Estimates for ideal, clean interfaces

formula, method, remark, result
Pm-3m PrB6(111) on R-3 ZnPdF6(0001), surrogate r2SCAN+rVV10, this method failed a lab check: work of separation, work of separation per unit area 3.21 J/m^2
Cd(0001) on Nb-ended Nb2AlC(0001) (211 MAX structure), surrogate r2SCAN+rVV10, "this method has passed no lab check, and failed one on pairs that react", interface separation energy 3.26 J/m^2
In(001) (I4/mmm) deposited on AlSb(110) (F-43m), surrogate r2SCAN+rVV10, this method failed a lab check: work of separation, work of separation per unit area 0.83 J/m^2
I4/mmm In(110) on Ccce AuSn4(001), surrogate r2SCAN+rVV10, -, work of separation per unit area 1.08 J/m^2
Re(0001) on PdCoO2(01−12) (delafossite structure), surrogate r2SCAN+rVV10, "this method has passed no lab check, and failed one on pairs that react", interface separation energy 2.81 J/m^2
Ni3C(11-23) (R-3c) deposited on In(110) (I4/mmm), surrogate r2SCAN+rVV10, -, work of separation per unit area 2.58 J/m^2
Pm-3m BaMoO3(100) on F-43m TiPtGe(110), surrogate r2SCAN+rVV10, this method failed a lab check: work of separation, work of separation per unit area 2.32 J/m^2
PrMg2(100) (Fd-3m) deposited on Ba3P4(110) (Fdd2), surrogate r2SCAN+rVV10, this method failed a lab check: work of separation, work of separation per unit area 1.5 J/m^2
Co(100) (Fm-3m) deposited on Zr2Ni(101) (I4/mcm), surrogate r2SCAN+rVV10, -, work of separation per unit area 4.26 J/m^2
W(110) (Im-3m) deposited on Nb3Au(110) (Pm-3n), surrogate r2SCAN+rVV10, -, work of separation per unit area 5.24 J/m^2
SrMg2As2(0001) (P-3m1) deposited on CaHCl(001) (P4/nmm), surrogate r2SCAN+rVV10, -, work of separation per unit area 0.31 J/m^2
Sn(101) (I4_1/amd) deposited on TaB(001) (Cmcm), surrogate r2SCAN+rVV10, -, work of separation per unit area 2.73 J/m^2
Nb3B2(100) (P4/mbm) deposited on GaN(100) (F-43m), surrogate r2SCAN+rVV10, this method failed a lab check: work of separation, work of separation per unit area 4.82 J/m^2
Mo(110) (Im-3m) deposited on Zn2PN3(100) (Cmc2_1), surrogate r2SCAN+rVV10, this method failed a lab check: work of separation, work of separation per unit area 2.17 J/m^2
Co(111) (Fm-3m) deposited on TiAl3(101) (I4/mmm), surrogate r2SCAN+rVV10, -, work of separation per unit area 3.62 J/m^2
Pnma Nb2C(201) on 6H SiC(10-10), surrogate r2SCAN+rVV10, this method failed a lab check: work of separation, work of separation per unit area 4.46 J/m^2
Nb5N6(0001) (P6_3/mcm) deposited on TiRu(111) (Pm-3m), surrogate r2SCAN+rVV10, -, work of separation per unit area 4.04 J/m^2
Zr2Si(101) (I4/mcm) deposited on Ru(10-10) (P6_3/mmc), surrogate r2SCAN+rVV10, -, work of separation per unit area 5.16 J/m^2
V3B4(001) (Immm) deposited on MnAs(10-11) (P6_3/mmc), surrogate r2SCAN+rVV10, -, work of separation per unit area 3.25 J/m^2
NbSe2(0001) (P6_3/mmc) deposited on CaS(100) (Fm-3m), surrogate r2SCAN+rVV10, this method failed a lab check: work of separation, work of separation per unit area 0.4 J/m^2
I41/amd MoB(001) on Fmmm Cs2P3(001), surrogate r2SCAN+rVV10, this method failed a lab check: work of separation, work of separation per unit area 0.52 J/m^2
Mo3Te4(10-11) (R-3) deposited on Ga2O3(01-12) (R-3c), surrogate r2SCAN+rVV10, this method failed a lab check: work of separation, work of separation per unit area 0.7 J/m^2
Ba2NF(10-14) (R-3m) deposited on AlAs(110) (F-43m), surrogate r2SCAN+rVV10, -, work of separation per unit area 0.9 J/m^2
TiB(210) (Pnma) deposited on W(100) (Im-3m), surrogate r2SCAN+rVV10, -, work of separation per unit area 6.11 J/m^2